Calculated results with some random noise added

hexagonal La2O3, vacancy–strontium complex (VO–SrLa) by approximate hybrid DFT (HSE06) -> binding energy for (Sr_La–V_O)× from Sr_La′ + V_O• (> 0 is attractive) 0.14 eV
zinc-blende AsGa in No. 216, migration of the Ca_Ga–V_Ga pair, charge state -4 by approximate hybrid DFT (HSE06) (remark: The guest and the vacancy have formal charges of one sign, so they may repel, and be kept together only by the definition; The r2SCAN search in 216 sites also met a path whose top is at only about 1.9 eV; The lowest form's or the saddle's largest moves, in the smaller cell and then in HSE06, add up to over 0.8 Å, so HSE06's value is less sure) -> 3D migration barrier 1.85 eV
m-HfO2, sulfur–carbon complex (SO–CO) by approximate hybrid DFT (HSE06) (remark: the host may rearrange around C_O–S_O(+8); C_O–S_O(+8) may not be converged; the host may rearrange around C_O(+6); C_O(+6) may not be converged; S_O(+8) may not be converged; a level of C_O–S_O may be missing) -> binding energy for Fermi level at the host's own trapped hole's level (> 0 is attractive) -6.6 eV
β-Ga2O3 in No. 12, vacancy–tin complex (VO–SnGa) by approximate hybrid DFT (HSE06) -> binding energy for E_F at the CBM (> 0 is attractive) 0.28 eV
diamond cubic Si in No. 227, silicon–boron complex (Si_i–B_Si) by approximate hybrid DFT (HSE06) -> binding energy for E_F at the VBM (> 0 is attractive) 1.17 eV
sinoite (N2OSi2), vacancy–fluorine complex (VO–FO) by approximate hybrid DFT (HSE06) -> binding energy for (F_O–V_O)••• from F_O• + V_O•• (> 0 is attractive) -0.7 eV
molybdenite (MoS2) in No. 194, phosphorus–nitrogen complex (PS–NS) by approximate hybrid DFT (HSE06) -> binding energy for (N_S–P_S)× from N_S× + P_S′ + h⁺ (> 0 is attractive) 0.12 eV
zinc-blende InP in No. 216, migration of the Hf_In–V_In pair, charge state -2 by approximate DFT (r2SCAN) -> 3D migration barrier 1.53 eV
theta-Al2O3, hydrogen–hafnium complex (H_i–Hf_Al) by approximate hybrid DFT (HSE06) -> (−1/0) CTL above the VBM 5.65 eV
wurtzite GaN in No. 186, hydrogen–vacancy complex (H_i–V_Ga) by approximate hybrid DFT (HSE06) -> binding energy for (V_Ga–H_i)• from V_Ga× + H_i• (> 0 is attractive) 2.35 eV
4H-SiC in P63mc, Cl on C's site next to Sc on Si's site by approximate hybrid DFT (HSE06) -> binding energy for (Cl_C–Sc_Si)× from Cl_C• + Sc_Si′ (> 0 is attractive) 1.5 eV
alpha-quartz SiO2 in P3221, C on Si's site next to Hf on Si's site by approximate hybrid DFT (HSE06) (remark: C_Si–Hf_Si(-2) can rearrange into a lower defect; C_Si–Hf_Si(-2) has rearranged away from the named sites; the host may rearrange around C_Si–Hf_Si(-2); C_Si–Hf_Si can rearrange into a lower defect; some electrons of C_Si(-2) may be the host's own; the host may rearrange around C_Si(-2)) -> binding energy for (C_Si–Hf_Si)′′ from C_Si′′ + Hf_Si× (> 0 is attractive) 2.65 eV
rutile O2Ti in No. 136, migration of the Sr_Ti–V_Ti pair, charge state -6 by approximate DFT (r2SCAN) (remark: The guest and the vacancy have formal charges of one sign, so they may repel, and be kept together only by the definition) -> 3D migration barrier 1.88 eV
HfSiO4 in I41/amd, P on Si's site next to a vacancy of O by approximate hybrid DFT (HSE06) -> (+1/+3) CTL above the VBM 1.67 eV
wurtzite AlN, titanium–gallium complex (TiAl–GaAl) by approximate hybrid DFT (HSE06) -> (−1/0) CTL above the VBM 4.55 eV
rutile SnO2 in P42/mnm, Al on Sn's site next to Zn on Sn's site by approximate hybrid DFT (HSE06) (remark: the host may rearrange around Al_Sn–Zn_Sn(0)) -> binding energy for (Al_Sn–Zn_Sn)× from Al_Sn× + Zn_Sn× (> 0 is attractive) 1.69 eV
wurtzite BeO in No. 186, zinc interstitial migration, charge state +2 by approximate DFT (r2SCAN) -> ΔE_m for migration in the (0 0 1) plane 0.96 eV
bixbyite O3Sc2 in No. 206, migration of the Cl_O–V_O pair, charge state +3 by approximate hybrid DFT (HSE06) -> 3D migration barrier 2.14 eV
rock-salt MgO, vacancy–sodium complex (VMg–NaMg) by approximate hybrid DFT (HSE06) -> binding energy for neutral defects (> 0 is attractive) 0.41 eV
tetragonal O4SiZr in No. 141, fluorine–fluorine complex (FO–FO) by approximate hybrid DFT (HSE06) (remark: F_O–F_O(0) has rearranged away from the named sites; the host may rearrange around F_O–F_O(0); the host may rearrange around F_O(-1)) -> binding energy for (F_O–F_O)× from F_O′ + F_O• (> 0 is attractive) 0.71 eV
monoclinic O2Zr, niobium–carbon complex (NbZr–CO) by approximate hybrid DFT (HSE06) -> binding energy for neutral defects (> 0 is attractive) 1.81 eV
zinc-blende SiGe in F-43m, Ge vacancy, an ordered alloy by approximate hybrid DFT (HSE06) (remark: v_Ge(+1) can rearrange into a lower defect; v_Ge(0) can rearrange into a lower defect; at or just beyond a band edge in HSE06) -> (0/+1) CTL above the VBM -0.61 eV
zinc-blende BN, vacancy–beryllium complex (VB–BeB) by approximate hybrid DFT (HSE06) (remark: Be_B–v_B(-4) may not be converged; Be_B–v_B can rearrange into a lower defect; v_B(-3) may not be converged) -> binding energy for E_F at the CBM (> 0 is attractive) -2.52 eV
InGaZnO4 in P2/m, Sn on In's site next to a vacancy of O, an ordered alloy by approximate hybrid DFT (HSE06) -> binding energy for (Sn_In–V_O)••• from Sn_In• + V_O•• (> 0 is attractive) -0.85 eV
antiferrodistortive O3SrTi, niobium–aluminum complex (NbTi–AlTi) by approximate hybrid DFT (HSE06) (remark: sensitive to the host's soft mode; the perfect host can distort, which the reference lacks) -> binding energy for (Al_Ti–Nb_Ti)× from Al_Ti′ + Nb_Ti• (> 0 is attractive) -0.24 eV
bixbyite O3Y2 in No. 206, migration of the F_O–V_O pair, charge state +3 by approximate DFT (r2SCAN) (remark: The guest and the vacancy have formal charges of one sign, so they may repel, and be kept together only by the definition) -> 3D migration barrier 1.24 eV
beta-N4Si3, oxygen–oxygen complex (ON–ON) by approximate hybrid DFT (HSE06) -> (0/+2) CTL below the CBM 2.73 eV
ZnS in F-43m, Na migration by the vacancy mechanism, zinc-blende, on Zn's site, paired with a vacancy of Zn, charge -3 by approximate hybrid DFT (HSE06) (remark: The guest and the vacancy have formal charges of one sign, so they may repel, and be kept together only by the definition; In r2SCAN a form with the empty site further from the guest, or the host further rearranged, lies up to 0.3 eV below the lowest compact form; The r2SCAN search in 216 sites also met a path whose top is at only about 0.9 eV) -> 3D migration barrier 1.54 eV
bixbyite In2O3 in No. 206, tungsten interstitial migration, charge state +6 by approximate hybrid DFT (HSE06) (remark: r2SCAN's barrier changed by -1.14 eV from the smaller supercell to the larger, so it may not be converged in the cell's size; In r2SCAN a form with the displaced host atom further from the guest, or the host further rearranged, lies up to 1.2 eV below the lowest compact form) -> 3D migration barrier 2 eV
monoclinic ordered Hf0.5Zr0.5O2 in No. 7, nitrogen–fluorine complex (NO–FO), ordered mixed crystal by approximate hybrid DFT (HSE06) -> binding energy for (F_O–N_O)•• from F_O• + N_O• (> 0 is attractive) -0.06 eV
α-quartz GeO2 in No. 152, calcium interstitial migration, charge state +2 by approximate hybrid DFT (HSE06) -> [0 0 1] migration barrier 0.38 eV